Surrogate-model predictions

## monoclinic ZrO2, As on O's site next to Ge on Zr's site
ML-predicted HSE06 results
remark: shallow levels aren't counted
ε(+1/-1) referenced to the valence band edge: 2.56 eV

## α-Al2O3, extra, interstitial chromium atom next to an extra, interstitial nitrogen atom
estimated HSE06 results
pair binding energy at total charge +5: -1.65 eV

## TiO2 (P42/mnm), Te on the O site paired with a O vacancy in the +2 charge state, rutile
ML-predicted r2SCAN results
migration energy: 2.15 eV

## cubic InP (F-43m), nearest-neighbor pair of interstitial O and an extra, interstitial Mn atom
surrogate HSE06 results
binding energy (positive if they attract) (Mn_i(+2) + O_i(0) → Mn_i–O_i(+2)): 0.37 eV

## monoclinic HfO2, complex of interstitial Cr and Cu at an interstitial site at nearest-neighbour separation
ML-HSE06 results
energy gain upon Cr_i(-1) + Cu_i(-1) → Cr_i–Cu_i(-2): 0.5 eV

## bulk hexagonal BN, one S atom in place of a host N atom paired with one Al atom in place of a host B atom at nearest-neighbour distance
ML-HSE06 results
complex binding energy for total charge 0: 1.35 eV

## diamond cubic Si, H_i-Mn_i complex
surrogate HSE06 results
remark: shallow levels aren't counted
E(+1/0) − E_VBM: 0.67 eV

## monoclinic Ga2O3, Te on O's site next to interstitial O
ML-estimated HSE06 results
remark: shallow levels aren't counted
0/-2 charge-state transition energy above the VBM: 3.24 eV

## zircon, ZrSiO4, Mg at a site normally held by Si as a nearest neighbour of N substituting for O
estimated HSE06 results
complex binding energy, Mg_Si(0) + N_O(+4) → Mg_Si–N_O(+4): 4.32 eV

## cubic Y2O3 (Ia-3), nearest-neighbour configuration of the Y vacancy and P occupying one O site
ML-HSE06 results
remark: shallow levels aren't counted
thermodynamic charge transition level (-3/-4) from the valence band: 4.13 eV

## YOF, P on interstitial sites in the +1 charge state, rhombohedral
estimated HSE06 results
energy barrier for diffusion (excluding formation): 1.23 eV

## BeO, Cr_i in the +3 charge state, wurtzite
estimated HSE06 results
migration barrier: 2.18 eV